Rough figures, taken from calculations and perturbed at random

At the approximate HSE06 level, Ta substituting for Hf next to Al occupying one Hf site in monoclinic HfO2 shows a binding energy (positive if they attract) (between neutral defects) of 3.86 eV. At the approximate HSE06 level, hafnium replacing an aluminum atom paired with lanthanum replacing an aluminum atom in α-Al2O3 [R-3c] (remark: Hf_Al–La_Al(+3) may not be converged) shows a binding energy when E_F lies at the valence band's top of 0.25 eV. At the approximate HSE06 level, the Zr_Al-H_i complex in wurtzite AlN [P63mc] (remark: at or just beyond a band edge in HSE06) shows a transition level above valence band (-1/-2) of 6.22 eV. At the approximate HSE06 level, S on the O sublattice directly beside Al occupying one Zn site in wurtzite ZnO shows a binding energy with pair and constituents neutral of -0.58 eV. At the approximate HSE06 level, a nearest-neighbor pair of the O vacancy and a Sn_Ga substitution in InGaZnO4 [P2/m] (an ordered alloy) shows an energy released by the reaction Sn_Ga(+1) + v_O(0) → Sn_Ga–v_O(+1) of 1.17 eV. At the approximate HSE06 level, the 1NN complex of the La_Ca substitutional defect with the V_F defect in fluorite CaF2 shows a fixed-charge binding energy (q = 0) of 0.88 eV. According to approximate HSE06, one W atom in place of a host Hf atom immediately neighbouring a single Si atom replacing Hf in Hf0.5Zr0.5O2 in hafnia's polar orthorhombic form, with Hf and Zr in alternate (001) planes has a binding energy for all-neutral constituents of 0.15 eV. At the approximate HSE06 level, N occupying one O site next to one Ge atom in place of a host La atom in hexagonal La2O3 (remark: Ge_La–N_O(+6) may not be converged; Ge_La–N_O(+5) may not be converged) shows a ε(+6/+5) above the valence band maximum of 1.43 eV. According to approximate HSE06, As on Ga's site next to Cu on Ga's site in ZB GaAs has a complex binding energy with E_F at mid-gap of 1.64 eV. At the approximate r2SCAN level, the interstitial Ca atom, q = +2 in SiC [F-43m] (3C) shows a hopping barrier for long-range diffusion (in all three dimensions) of 1.56 eV. At the approximate r2SCAN level, Se_Ge with a neighbouring V_Ge in the -2 charge state in Ge [Fd-3m] (diamond-cubic) shows a long-range migration barrier (in all three dimensions) of 0.86 eV. According to approximate HSE06, the Si monovacancy and the H interstitial side by side in zinc-blende SiGe [F-43m] (an ordered alloy) has a thermodynamic charge transition level (0/-1) from the valence band of 0.36 eV. According to approximate r2SCAN, the +1 state of the As interstitial in silicon (remark: In r2SCAN a form with the displaced host atom further from the guest, or the host further rearranged, lies up to 0.1 eV below the lowest compact form) has a migration barrier (in all three dimensions) of 0.4 eV. According to approximate HSE06, C on N's site next to a vacancy of N in wurtzite GaN has a binding energy when E_F lies at the conduction band's bottom of 0.3 eV. At the approximate HSE06 level, a nearest-neighbor pair of a Li atom at an interstitial site and In in place of one Ga atom in beta-Ga2O3 shows a binding energy for In_Ga(0) + Li_i(+1) → In_Ga–Li_i(+1) of -0.25 eV. At the approximate r2SCAN level, interstitial Co atoms in the +3 charge state in rutile TiO2 (remark: 1 of the search's elastic bands or relaxations gave no result, which could hide a lower path; The test that the top is a first-order saddle didn't settle; At the highest saddle the closed shell isn't the lowest electronic state; If the spin changes on the way, to 2 unpaired electrons, the barrier in r2SCAN could be as low as 1.09 eV; If the spin changes on the way, to 2 unpaired electrons, the barrier in HSE06 could be as low as 0.88 eV; If the spin changes on the way, to 4 unpaired electrons, the barrier in r2SCAN in the smaller cell could be as low as 1.37 eV) shows a migration barrier (along [0 0 1]) of 2.37 eV.